# Properties predicted by machine learning (not simulated directly)

- Cr1 Ga2 Ge3 Y3 [Fmm2]: ML-r2SCAN maximum integrated spin magnetization within an atomic sphere 3.30 μB
- Ho1 Na1 Se2 [R-3m]: ML-r²SCAN shifted to the HSE06 gap RI at 589 nm (polarization ⊥ c) 2.54
- Ca1 La4 N4 O1 [I4/m]: ML-r²SCAN shifted to the HSE06 gap long-wavelength Δn 0.058
- Ir17 Th2 [R-3m]: ML-r2SCAN interconnect figure of merit ρλ 12.4 ×10⁻¹⁶ Ω m²